Approximate values from a learned model for known or invented materials (not simulated directly).

Compound  Theory  Interface energy E_int [J m⁻²]
YC2/GaAs (110) Schottky contact  ML-r2SCAN  -0.22
Gd3Si5 on O-terminated diamond(110)  ML-r2SCAN  -3.10
La4Rh3 on 4H-SiC(0001)  ML-r2SCAN  1.36
Hf2Ga/AlGaSb2 (001) Schottky contact  ML-r2SCAN  0.57
CoSi/Ga2AsP (110) Schottky contact  ML-r2SCAN  1.80
Y3Au2/ZnTe (110) Schottky contact  ML-r2SCAN  -0.94
CuS2/InP (100) Schottky contact  ML-r2SCAN  -0.12
YIn/Si (111) Schottky contact, with segregated In  ML-r2SCAN  0.13
Mg2Y/3C-SiC (110) Schottky contact  ML-r2SCAN  1.34
Pt5Ga3/Si (100) Schottky contact  ML-r2SCAN  -0.25
MoSi2/In2AsP (110) Schottky contact  ML-r2SCAN  1.82
Nb3Ga/Ge (111) Schottky contact  ML-r2SCAN  0.39
Pd2Ga on InGaAs2(110)  ML-r2SCAN  0.74
TaPt3/AlAs (110) Schottky contact  ML-r2SCAN  0.76
Mo2S3/GaN (10-10) Schottky contact  ML-r2SCAN  1.56
PtZn/InGaP2 (001) Schottky contact  ML-r2SCAN  0.76